Estimated by a model fitted to DFT

[surrogate r2SCAN+rVV10] I41/amd MoB(001) on Fm-3m BaTe(100) (remark: this method failed a lab check: work of separation): work of separation = 0.9 J/m²
[surrogate r2SCAN+rVV10] trigonal Ni2In3(01-11)/hexagonal Y5Ge3(10-10) interface: work of separation = 2.1 J/m²
[surrogate r2SCAN+rVV10] tetragonal Mo3B2(201)/tetragonal CuGaSe2(101) interface (remark: this method failed a lab check: work of separation): work of separation = 2 J/m²
[surrogate r2SCAN+rVV10] rhombohedral Ba2BiSbO6(01-12)/tetragonal AgGaSe2(101) interface: work of separation = 0.9 J/m²